ML estimates for materials that may not exist.

Q: What does ML-r2SCAN with HSE06's shift give for Al₀.₈Mg₀.₂O₁.₄ glass (remark: a learned potential made the glass; this method failed a lab check)?
A: The estimated Tauc gap is 5.24 eV.

Q: What does ML-r2SCAN give for GaIn₁₀Ti₂TaC₈ [P4/nmm]?
A: The formation energy is -0.08 eV/atom.

Task: estimate the ML-r2SCAN result for a-SiO₂/GeO_x/a-HfO₂ (10.9×10¹⁴ Ge atoms/cm² in the interlayer) (remark: a learned potential made the glass; this method failed a lab check; the HfO2 is largely crystalline).
Answer: threshold shift -0.060 V

Task: estimate the ML-HSE06 result for Ni₂₀Mg₆Sr₆As₁₁P₉ [P4̄m2].
Answer: estimated band gap 0.00 eV

Task: estimate the ML-r2SCAN with HSE06's shift result for S₀.₄₅Sb₀.₃₇Ag₀.₁Te₀.₀₈ glass (remark: a learned potential made the glass; this method failed a lab check).
Answer: estimated Tauc gap 1.24 eV

Q: What does ML-HSE06 + SOC give for an AlAs₁₋ₓPₓ (x = 0.0625)/GaP heterostructure (substrate: GaP₀.₉₃₇₅Sb₀.₀₆₂₅(110)) (remark: this method failed a lab check)?
A: The hole barrier from the first layer into the second is 0.08 eV.

Task: estimate the ML model of the study of a defect (r2SCAN+rVV10, against HSE06's band edges) result for the Li interstitial in BeCu₂GeSe₄ [I4̄] (remark: further charges may be stable).
Answer: defect's formation energy in mid-gap, under the growth that favours it 1.13 eV

Q: What does ML-r2SCAN give for a (0001)-oriented surface of BaGeMoO₆ [P312] (from the bulk band edges)?
A: The ionization potential is 4.25 eV.

Q: What does an ML model of a learned potential give for Te₀.₄₇As₀.₄₁Ge₀.₁₂ glass?
A: The density is 5.16 g/cm³.

Task: estimate the ML-r2SCAN result for AlSmCaO₄ [I4mm].
Answer: shear modulus 109 GPa

Q: What does ML-r2SCAN+U+rVV10 give for NbNa₅O₅ [C2/c]?
A: The bulk modulus is 61 GPa.

Q: What does ML-HSE06 on a learned potential's paths give for Zn diffusion via vacancies in ZnHgTe₂ [P4̄m2] (ion charge: 2, path: the easiest)?
A: The migration barrier is 1.31 eV.